compound; space group; method; estimated band gap [eV]
PdPtSb; Pnma; ML-DFT-r2SCAN; 0.00